Properties predicted by machine learning (not calculations):

| Formula | Symmetry | Theory | k-linear spin-splitting coefficient of the valence band [eV Å] |
|---|---|---|---|
| AcCoH6 | No. 166 | ML-r2SCAN+SOC | 0.0000 |
| GeKNbO5 | No. 14 | ML-r2SCAN+SOC | 0.0000 |
| Gd2O5Ti | No. 62 | ML-r2SCAN+SOC | 0.0000 |
| As7Cl2GaH9N | No. 12 | ML-r2SCAN+SOC | 0.0000 |
| C6H11Ni2Re5N2O3 | P-1 | ML-r2SCAN+SOC | 0.0000 |
| C6H7FINO4 | No. 2 | ML-r2SCAN+SOC | 0.0000 |
| Ca2ZnAs2 | P21/c | ML-r2SCAN+SOC | 0.0000 |
| Na3O12Pa4Rb | No. 204 | ML-r2SCAN+SOC | 0.0000 |
| C7H8Cl2O3S | P-1 | ML-r2SCAN+SOC | 0.0000 |
| F7H4HfNSn | No. 53 | ML-r2SCAN+SOC | 0.0000 |
| C15H10PbSe6 | P2/c | ML-r2SCAN+SOC | 0.0000 |
| Sr2PdHfO6 | P21/c | ML-r2SCAN+SOC | 0.0000 |
| CsNaAl2H8 | R-3 | ML-r2SCAN+SOC | 0.0000 |
| Ca3Cl12MgNa4 | No. 41 | ML-r2SCAN+SOC | 0.0700 |
| TlInThBr6 | P-31c | ML-r2SCAN+SOC | 0.0000 |
| HI4K | No. 82 | ML-r2SCAN+SOC | 0.1457 |